Machine-learning estimates, not calculations

ML-predicted r2SCAN+rVV10 gives Zr(0001) bonded to B-terminated MgB2(10−14) (remark: this method has passed no lab check, and failed one on pairs that react) an interface separation energy of 3.55 J m⁻².
ML-predicted r2SCAN+rVV10 predicts that CuZn(110) bonded to HfSiO4(101) (remark: this method failed a lab check: a work of adhesion's change between two substrates) has an interface separation energy of 1.16 J m⁻².
ML-predicted r2SCAN+rVV10 gives Pm-3m HfRu(100) on P63/mmc VP(10-10) a work of separation per unit area of 3.98 J m⁻².
ML-predicted r2SCAN+rVV10 gives a Be(0001) (P63/mmc)/Er(10-10) (P63/mmc) stack a work of separation per unit area of 2.97 J m⁻².